Machine-learning estimates, not calculations

Co2Al9(101) on a GaSe(0001) [P63/mmc] substrate was studied in ML-r2SCAN+rVV10 (remark: this method failed a lab check: work of separation), where its interface separation energy equals 0.59 J m⁻².

Within ML-r2SCAN+rVV10, CaO2(001) on a rhombohedral LaAlO3(01-12) substrate is found to have an interface separation energy of 0.94 J m⁻².

Within ML-r2SCAN+rVV10, ScS(100) on a cubic NbN(100) substrate is found to have an interface separation energy of 1.04 J m⁻².

TiAl(101) on a LiCl(100) substrate was studied in ML-r2SCAN+rVV10 (remark: this method failed a lab check: work of separation), where its interface separation energy equals 0.41 J m⁻².

Within ML-r2SCAN+rVV10, Co(0001)/fluorite-type BaF2(110) (remark: this method failed a lab check: a work of adhesion's change between two substrates) is found to have a work of interfacial separation per unit area of 0.44 J m⁻².

Within ML-r2SCAN+rVV10, YZn(111) on a Co2MnSi(111) substrate is found to have an interface separation energy of 3.68 J m⁻².

Within ML-r2SCAN+rVV10, Te2SO7(010) on a tetragonal PbTiO3(100) substrate is found to have an interface separation energy of 0.23 J m⁻².

Within ML-r2SCAN+rVV10, F-43m TiPtGe(110) on C2/c Ba2ZnO3(001) is found to have an interface separation energy of 1.86 J m⁻².

Within ML-r2SCAN+rVV10, HfRu(110) on a CoSb3(110) substrate (remark: this method failed a lab check: work of separation) is found to have an interface separation energy of 2.79 J m⁻².

Within ML-r2SCAN+rVV10, Ta(100) on a LaRh2(100) substrate is found to have an interface separation energy of 4.11 J m⁻².

Within ML-r2SCAN+rVV10, Al(100) on a Hf3Si2(110) substrate is found to have an interface separation energy of 3.54 J m⁻².

PrH2(111) on a MgSiAs2(110) substrate was studied in ML-r2SCAN+rVV10 (remark: this method failed a lab check: work of separation), where its interface separation energy equals 1.27 J m⁻².

Cmmm Ta5B6(010) on Pm-3m CuAu3(110) was studied in ML-r2SCAN+rVV10, where its interface separation energy equals 3.32 J m⁻².

Within ML-r2SCAN+rVV10, BaTiSi3O9(0001) on an Ag2GeS3(010) substrate is found to have an interface separation energy of 1.02 J m⁻².

Within ML-r2SCAN+rVV10, Pt3Ge(211) on a Nb2C(100) substrate is found to have an interface separation energy of 4.23 J m⁻².

Within ML-r2SCAN+rVV10, BaPd(111) on a ZrSi2(021) substrate is found to have an interface separation energy of 1.93 J m⁻².

CoAl(110)/rock salt-type HfC(110) was studied in ML-r2SCAN+rVV10 (remark: this method has passed no lab check, and failed one on pairs that react), where its work of interfacial separation per unit area equals 4.04 J m⁻².

Within ML-r2SCAN+rVV10, Ti(0001) on a CuPN2(110) substrate (remark: this method failed a lab check: work of separation) is found to have an interface separation energy of 4.67 J m⁻².

P6/mmm YB2(10-11) on P4/mmm FePt(101) was studied in ML-r2SCAN+rVV10, where its interface separation energy equals 3.02 J m⁻².

Within ML-r2SCAN+rVV10, Co(0001)/rock salt-type LiCl(001) (remark: this method failed a lab check: a work of adhesion's change between two substrates) is found to have a work of interfacial separation per unit area of 0.4 J m⁻².

Within ML-r2SCAN+rVV10, Fm-3m ZrN(100) on I4/mmm Na4OI2(001) (remark: this method failed a lab check: work of separation) is found to have an interface separation energy of 0.47 J m⁻².

I4/mmm In(001) on P6/mmm ZrB2(10-11) was studied in ML-r2SCAN+rVV10, where its interface separation energy equals 1.87 J m⁻².

Within ML-r2SCAN+rVV10, Sr(111)/scheelite-type HfGeO4(112) (remark: this method failed a lab check: a work of adhesion's change between two substrates) is found to have a work of interfacial separation per unit area of 2.47 J m⁻².

Within ML-r2SCAN+rVV10, Fm-3m NbN(100) on R-3m PdCoO2(0001) is found to have an interface separation energy of 3.58 J m⁻².